Formula	Symmetry	System	Method	Remark	Result
hexagonal SrAgP(10-10) with a rhombohedral SrSn2As2(0001) overlayer	-	-	ML-r²SCAN+rVV10	-	dipole potential step across the interface 0.05 eV
NaB5C	P4mm	-	ML-r2SCAN meta-GGA	-	predicted volume deformation potential of the band gap aV 0.82 eV
Ba2HfSnSeO5	P21/c	at 300 kelvin	ML-r2SCAN meta-GGA	-	heat-capacity-weighted anharmonic linewidth-to-frequency ratio in percent 2.30
Ba2Ca2Fe2Mo3Se3O18	P-1	at 300 K	ML-r²SCAN+U	-	median vg of heat-carrying phonons 2.13 km s⁻¹
NaThF5	I41/a	-	ML-r²SCAN + spin-orbit coupling	-	spin splitting ΔCB 0.0 meV
O5Rh2Pt	Pbam	-	ML-r2SCAN meta-GGA	-	ε2^inter(5 eV) 6.33
TiIr2O6	Pmma	-	ML-r2SCAN meta-GGA	-	lowest energy among non-FM spin configurations, referenced to FM -3 meV per magnetic atom
Y3ScO6	R-3	native Sc interstitial (Sc_{i}), optimal growth conditions for forming the defect	ML-r²SCAN with HSE06 band edges	further charges may be stable	formation energy E_f of the defect with charge +1 for a Fermi level at the top of the valence band -1.75 eV
Ra6Sr4Y5U5O30	Fm-3m	-	ML-r2SCAN meta-GGA	-	cohesive energy (E_coh) 6.45 eV per atom
Sr(111) in contact with Sn-ended Zr2SnC(0001)	-	-	ML-r²SCAN+rVV10	this method failed a lab check	work of adhesion (limited to the metal's work of cohesion) 0.87 J/m²
CaCuScSeTe2	Cmcm	-	ML-r²SCAN shifted to the HSE06 gap	-	nc(589 nm) 3.76
Al8Ga3Co3Cu3Sn3	Fdd2	-	ML-r2SCAN meta-GGA	-	TD 408 K
Pd3NiTi	C2/c	-	ML-r2SCAN meta-GGA	-	ε2^inter(1.5 eV) 34.7
YbMg2Rh9	P63/mmc	-	ML-r2SCAN meta-GGA	-	ε2^inter(1.25 eV) 49.9
Sn3As2Se3	P21	-	ML-r²SCAN+rVV10	-	cohesive energy (E_coh) 3.34 eV per atom
MnLa2Te2	R-3m	-	ML-r2SCAN meta-GGA	-	magnetic polarization J 0.004 T